Estimates for ideal, clean interfaces

SrAg5 (10-10)/KH (100) junction by ML-r2SCAN+rVV10 (remark: this method failed a lab check: work of separation) => ideal work of separation 0.61 J m-2
Tl (0001)/HfC (001) interface by ML-r2SCAN+rVV10 (remark: this method has passed no lab check, and failed one on pairs that react) => ideal work of separation 1.16 J m-2
AlTi4N3 (0001)/Ir2Si (001) junction by ML-r2SCAN+rVV10 => ideal work of separation 5.5 J m-2
ZnSiAs2 (101)/Bi2O2Se (101) junction by ML-r2SCAN+rVV10 => ideal work of separation 0.45 J m-2
BaSiO3 (001)/AlF3 (0001) junction by ML-r2SCAN+rVV10 => ideal work of separation 0.57 J m-2
Fm-3m NiSi2(111) on Cmcm Fe3Al2Si4(010) by ML-r2SCAN+rVV10 => ideal work of separation 2.98 J m-2
Fm-3m ScS(100) on R-3m KTbS2(10-11) by ML-r2SCAN+rVV10 (remark: this method failed a lab check: work of separation) => ideal work of separation 0.53 J m-2
Pt2B (0001)/Ta (110) junction by ML-r2SCAN+rVV10 => ideal work of separation 5.07 J m-2
VP (10-10)/Ti2GaN (0001) junction by ML-r2SCAN+rVV10 => ideal work of separation 3.92 J m-2
Si3Ge (110) [diamond structure (100)]/BaMoO4 (112) junction by ML-r2SCAN+rVV10 => ideal work of separation 0.89 J m-2
ZnAl2Te4 (100)/InN (11-20) junction by ML-r2SCAN+rVV10 => ideal work of separation 0.53 J m-2
Ca4P2O (001)/KLaO2 (0001) junction by ML-r2SCAN+rVV10 => ideal work of separation 0.24 J m-2
TiB (101)/SrCN2 (01-12) junction by ML-r2SCAN+rVV10 (remark: this method failed a lab check: work of separation) => ideal work of separation 1.52 J m-2
Pnma Pt2Ge3(100) on Pn-3m SiC2N4(110) by ML-r2SCAN+rVV10 (remark: this method failed a lab check: work of separation) => ideal work of separation 0.5 J m-2
W5Si3 (101)/Si2N2O (110) junction by ML-r2SCAN+rVV10 (remark: this method failed a lab check: work of separation) => ideal work of separation 2.71 J m-2
P63/mmc Pt2B(0001) on P63/mmc WSe2(0001) by ML-r2SCAN+rVV10 (remark: this method failed a lab check: work of separation) => ideal work of separation 0.75 J m-2
Fm-3m Pd(110) on Pnma CaSnO3(001) by ML-r2SCAN+rVV10 (remark: this method failed a lab check: work of separation) => ideal work of separation 1.85 J m-2
W2B (101)/TbMg (110) junction by ML-r2SCAN+rVV10 => ideal work of separation 3.36 J m-2
GaGeTe (0001)/CsS (010) junction by ML-r2SCAN+rVV10 => ideal work of separation 0.2 J m-2
Ti3InN (111)/Li (111) junction by ML-r2SCAN+rVV10 => ideal work of separation 2.09 J m-2
AgInSe2 (101)/CsBr (110) junction by ML-r2SCAN+rVV10 => ideal work of separation 0.3 J m-2
Mo2B (001)/NbAu2 (10-10) junction by ML-r2SCAN+rVV10 => ideal work of separation 4.75 J m-2
Co (0001)/Ta-terminated tungsten carbide-type TaN (0001) interface by ML-r2SCAN+rVV10 (remark: this method has passed no lab check, and failed one on pairs that react) => ideal work of separation 5.85 J m-2
BaAg2 (011)/WB2 (0001) junction by ML-r2SCAN+rVV10 => ideal work of separation 2.06 J m-2